Machine-learning estimates, not calculations

- Ti3AlN(100)/Hf(0001) stack: ML-r²SCAN+rVV10 work per unit area to separate the interface into two free surfaces 3.67 J/m2
- PdCu3(110)/Ta6S(100) stack: ML-r²SCAN+rVV10 work per unit area to separate the interface into two free surfaces 3.67 J/m2
- ZnSe(100)/Bi2In4S9(100) stack: ML-r²SCAN+rVV10 work per unit area to separate the interface into two free surfaces 0.35 J/m2
- ZrTe3(10-1)/ZnSnP2(110) stack: ML-r²SCAN+rVV10 (remark: this method failed a lab check: work of separation) work per unit area to separate the interface into two free surfaces 0.72 J/m2
- MgAl2Se4(0001)/CaCd2As2(0001) stack: ML-r²SCAN+rVV10 work per unit area to separate the interface into two free surfaces 0.28 J/m2
- Ti(0001) on top of Mg-terminated MgB2(0001): ML-r²SCAN+rVV10 (remark: this method has passed no lab check, and failed one on pairs that react) reversible work per unit area to separate the interface into two free surfaces 2.72 J/m2
- Pa-3 SrN2O6(100) on P-4m2 AlInP2(001) [zincblende (100)]: ML-r²SCAN+rVV10 work per unit area to separate the interface into two free surfaces 0.34 J/m2
- Ti2GaC(0001)/Rb2S(110) stack: ML-r²SCAN+rVV10 (remark: this method failed a lab check: work of separation) work per unit area to separate the interface into two free surfaces 1.24 J/m2